Estimates, from a fitted model

ML-estimated a-axis lattice constant [Å]
CrGaNiO₄ (Fd3̄m, cubic): 8.20
Fd-3m Re2Ir4O: 6.72
Ce₄MgNi (F4̄3m, cubic): 14.28
P-62m Mg6RuBi2: 8.26
NaCa₃SbO₆ (R3̄c, rhombohedral): 8.41
CaTmGaO₄ (R3̄m, rhombohedral): 4.083
Y₁.₂Ce₀.₈Si₃N₄O₃ (P4̄2₁m, tetragonal): 7.18
Ca₂Fe₁₇ (P6₃/mmc, hexagonal): 8.38
I4/mmm BaCo2B2: 3.658
Al₄GeS₄ (Pa3̄, cubic): 8.35
I4/mmm Yb4Mo3: 9.17
KSr₈GeO₈ (P4/mcc, tetragonal): 9.10
Si₃Pd₃Sn₂As₆ (I4̄3m, cubic): 9.40
Sr₂MgS₂I₂ (I4/mmm, tetragonal): 4.591
Mn₂YAg₂ (I4/mmm, tetragonal): 4.218
Fm-3m Ce21Fe8Al7Si12: 10.25
Pm-3m MgPt: 3.011
GdAl₂₀Ti₂ (Fd3̄m, cubic): 13.60
Ga₂YMn₃ (P6/mmm, hexagonal): 5.646
Cu₃NiC₆Ge₆ (P3̄1m, trigonal): 5.037
Rb₂CdC₄N₄ (Fd3̄m, cubic): 13.31
Al₃Ca₀.₇Pd₂Yb₀.₃ (P6/mmm, hexagonal): 9.29
Y₂Zr₂S₇ (Fd3̄m, cubic): 11.15
Ce₃Rh (Pm3̄m, cubic): 7.51